# Properties predicted by machine learning for known or invented materials (not first-principles results)

monoclinic BaSr₂Eu₂Cl₁₀ (C2/c, no. 15) / ML-r2SCAN+rVV10 / average electron effective mass: 0.82 mₑ
tetragonal Be₃CdP₄S₅O₈ (I4, no. 79) / ML-r2SCAN+U / average electron effective mass: 1.59 mₑ
orthorhombic Na₂HoMoO₄(VO₄) (Ibca, no. 73) / ML-r²SCAN / average electron effective mass: 5.1 mₑ
hexagonal Er₃BeCrS₇ (P6₃, no. 173) / ML-r²SCAN / average electron effective mass: 3.1 mₑ
PF5 (C2/c) / ML-r2SCAN+rVV10 / average electron effective mass: 0.75 mₑ
monoclinic ordered Ta₀.₂₅Nb₀.₇₅VO₅ (Pm, no. 6) / ML-r2SCAN+rVV10 / average electron effective mass: 0.89 mₑ
orthorhombic Zn₃O₂(SeO₄) (Cmcm, no. 63) / ML-r2SCAN+rVV10 / average electron effective mass: 0.35 mₑ
triclinic LiBa₂BrO₆ (P1̄, no. 2) / ML-r²SCAN / average electron effective mass: 0.81 mₑ
PbP2S6 (R3) / ML-r2SCAN+rVV10 / average electron effective mass: 0.61 mₑ
InSc3O6 (Imma) / ML-HSE06 with spin-orbit coupling where it matters, over all directions / average electron effective mass: 0.57 mₑ
Cs4Na3Ag4I2Cl9 (R-3) / ML-r2SCAN+rVV10 / average electron effective mass: 0.41 mₑ
SiP2S5 (P2/m) / ML-r2SCAN+rVV10 / average electron effective mass: 0.73 mₑ
La6CrGe2Se14 (P1) / ML-r²SCAN / average electron effective mass: 3.2 mₑ
orthorhombic K₂Rb₄BaO₄ (Aea2, no. 41) / ML-r²SCAN / average electron effective mass: 0.45 mₑ
monoclinic Mg₃Co₂Cu₃Sn₂F₂₆ (C2/m, no. 12) / ML-r2SCAN+U / average electron effective mass: 30 mₑ
rhombohedral NaAg₂YBr₆ (R3, no. 146) / ML-r2SCAN+rVV10 / average electron effective mass: 0.35 mₑ
monoclinic C₆H₁₄Cl₂CuN₆O₄ (P2₁/c, no. 14) / ML-r2SCAN+rVV10 / average electron effective mass: 24.4 mₑ
rhombohedral Ag₃ScTe₃ (R3̄, no. 148) / ML-r²SCAN / average electron effective mass: 0.91 mₑ
YSc4N5 (P-1) / ML-r2SCAN+rVV10 / average electron effective mass: 0.269 mₑ
Cd3(CO3)2 (Pmmn) / ML-r²SCAN / average electron effective mass: 0.51 mₑ
monoclinic Sn₂(OH)₂Cl₆·5H₂O (C2/c, no. 15) / ML-r2SCAN+rVV10 / average electron effective mass: 0.73 mₑ
CsSrAs (P4/nmm) / ML-r2SCAN+rVV10 / average electron effective mass: 0.28 mₑ
orthorhombic CaAgAs (Pnma, no. 62) / ML-r²SCAN / average electron effective mass: 0.131 mₑ
orthorhombic ordered Rb₀.₅Na₀.₅TiTl₂Cl₆ (Ama2, no. 40) / ML-r2SCAN+U+rVV10 / average electron effective mass: 11.1 mₑ